A fitted model's guesses for known or invented materials:

| Crystal | Space group | Functional | Remark | Result |
|---|---|---|---|---|
| Fr8Tl4Sb3AsCl24 | Cm | ML-r2SCAN+rVV10 | - | predicted spin-orbit-corrected direct band-gap energy 1.8 eV |
| monoclinic strontium metaniobate | No. 14 | ML-r2SCAN meta-GGA | - | hole effective mass along c 7 mₑ |
| hexagonal Pb2 Zn1 Zr6 | No. 189 | ML-r2SCAN meta-GGA | - | spectral reflectance R(λ) at 650 nm 54 % |
| orthorhombic P3 Sn2 Zn1 | No. 58 | ML-r2SCAN+rVV10 | - | density of states at the Fermi energy 0.21 per eV per atom |
| Hf2PtIr4Ga3 | P-4m2 | ML-r2SCAN meta-GGA | - | C44 60 GPa |
| V4PC2As | P-6m2 | ML-r2SCAN meta-GGA | - | C33 393 GPa |
| monoclinic Hf1 O6 Si2 | No. 15 | ML-r2SCAN meta-GGA | - | hole DOS mass m_dh 5 mₑ |
| tetragonal B2 Co1 Nb1 Pt1 | No. 119 | ML-r2SCAN meta-GGA | - | C44 180 GPa |
| Zr3PtAl3Ge2 | P-62m | ML-r2SCAN meta-GGA | - | bulk modulus of elasticity 137 GPa |
| rhombohedral Ga1 S5 Sc4 | No. 166 | ML-r2SCAN meta-GGA | - | electronic DOS g(E_F) 0.40 per eV per atom |
| P21/m NbSe3(001) on P-3m1 CaZn2P2(0001) | - | ML-r2SCAN+rVV10 | - | interface dipole 0.4 eV |
| orthorhombic Au4 Ni4 Ru1 V3 Zr4 | No. 47 | ML-r2SCAN meta-GGA | - | ε_2 at 1 eV excluding the intraband (Drude) term 39 |
| Mg16ScAl7 | Cm | ML-DFT (PBEsol) | - | electronic DOS g(E_F) 0.42 per eV per atom |
| monoclinic C6H11Hf3S3 | No. 4 | ML-r2SCAN+rVV10 shifted to the HSE06 gap | - | refractive index in the long-wavelength limit 2.2 |
| monoclinic As2 S1 Sb2 Se1 | No. 10 | ML-r2SCAN meta-GGA | - | ε_2 at 2 eV excluding the intraband (Drude) term 20 |
| KRbC7N7 | P-1 | ML-r2SCAN and r2SCAN+rVV10 | - | ionic permittivity 1.6 |
| orthorhombic Cr1 Mo2 W1 | No. 63 | ML-r2SCAN meta-GGA | - | unscreened Drude plasma frequency ħω_p 5.6 eV |
| Ga8W3Al | R3m | ML-r2SCAN meta-GGA | - | Poisson coefficient 0.25 |
| tetragonal Co1 Ga6 Pt10 Y4 | No. 123 | ML-r2SCAN meta-GGA | - | density of states at the Fermi energy 0.38 per eV per atom |
| Cu(111) coating on Ti-terminated Ti5Si3(10−11) | - | ML-r2SCAN+rVV10 | this method failed a lab check | contact angle 41 ° |
| hexagonal Cd1 Cu1 Dy1 | No. 189 | ML-r2SCAN meta-GGA | - | Debye temperature T_D 224 K |
| orthorhombic Li1 Se4 Y1 Zr1 | No. 74 | ML-r2SCAN meta-GGA | - | predicted a_V (lowest direct gap) 2.3 eV |
| monoclinic Pt4 Rh1 Si2 Ta5 | No. 12 | ML-r2SCAN meta-GGA | - | T_vis of a 10 nm film 19 % |
| tetragonal Au3 Ca2 Ga4 Mn1 | No. 115 | ML-r2SCAN meta-GGA | - | net spin moment 0.00 μB per atom |